| formula | space group | method | result |
|---|---|---|---|
| CoNi2Ge3Au3S9 | P-1 | ML-r²SCAN | valence-band hole effective mass 1.9 m_0 |
| trigonal ThLiRbBr6 | P-31c | ML-r²SCAN+rVV10 | valence-band hole effective mass 12 m_0 |
| monoclinic Ba2GeAs2 | P21/c | ML-r²SCAN+rVV10 | valence-band hole effective mass 0.9 m_0 |
| rhombohedral Cr3Mg2AlS8 | R-3m | ML-r²SCAN | valence-band hole effective mass 3 m_0 |
| triclinic C7H5LaO7Se | P-1 | ML-r²SCAN+rVV10 | valence-band hole effective mass 6 m_0 |
| triclinic Mo6BaCs6O22 | P1 | ML-r²SCAN+rVV10 | valence-band hole effective mass 30 m_0 |
| CaCdSe2 | Pnma | ML-r²SCAN, averaged at 300 K, over all directions | average hole effective mass 0.8 m_0 |
| monoclinic K10CsFrCl12 | C2/c | ML-r²SCAN+rVV10 | valence-band hole effective mass 7 m_0 |
| La2MgZnTe5 | Cmc21 | ML-r²SCAN+rVV10 | valence-band hole effective mass 0.6 m_0 |
| In2TeO2 | Cc | ML-r²SCAN | valence-band hole effective mass 0.8 m_0 |
| Li4Ca3P4 | Immm | ML-r²SCAN | valence-band hole effective mass 0.4 m_0 |
| C6H14Cl6N2Fe | R-3m | ML-r²SCAN+rVV10 | valence-band hole effective mass 14 m_0 |
| orthorhombic GeS (germanium(II) sulfide) | Pmmn | ML-r²SCAN | valence-band hole effective mass 0.16 m_0 |
| Ba3La2N4 | C2/c | ML-r²SCAN+rVV10 | valence-band hole effective mass 1.2 m_0 |
| cubic GaRhVLi | F-43m | ML-r²SCAN | valence-band hole effective mass 0.6 m_0 |
| K2Zn3F8 | C2/m | ML-r²SCAN | valence-band hole effective mass 10 m_0 |
| SrNiO2 | R-3m | ML-r²SCAN+U | valence-band hole effective mass 1.9 m_0 |
| hexagonal Cu3Te3Se3Xe2Br7 | P-6 | ML-r²SCAN+rVV10 | valence-band hole effective mass 4 m_0 |
| monoclinic PdKCs2F6 | C2 | ML-r²SCAN | valence-band hole effective mass 20 m_0 |
| orthorhombic C7H11LaN10O6 | I212121 | ML-r²SCAN+rVV10 | valence-band hole effective mass 11 m_0 |
| tetragonal NbIrZnO6 | P42nm | ML-r²SCAN | valence-band hole effective mass 4 m_0 |
| monoclinic Sn3GeSe4 | Pm | ML-r²SCAN+rVV10 | valence-band hole effective mass 0.4 m_0 |
| Mn2As2O7 | C2/m | ML-r²SCAN+U | valence-band hole effective mass 6 m_0 |
| trigonal Dy2O2CN2 | P-3m1 | ML-r²SCAN+rVV10 | valence-band hole effective mass 2.7 m_0 |